# Machine-learning estimates for possibly hypothetical materials (not first-principles results)

Within ML-r2SCAN+rVV10, C10H10CuN2Br6P2 [P-1] is found to have a hole mass of 13.5 m_e. Within ML-r2SCAN+rVV10, Rb4MgCd3Br12 [Im-3m] is found to have a hole mass of 1.09 m_e. Within ML-r2SCAN+U, Rb2KUBr6 [C2/m] is found to have a hole mass of 29.0 m_e. Within ML-r2SCAN+U+rVV10, W2NCl8 [P-1] is found to have a hole mass of 7.5 m_e.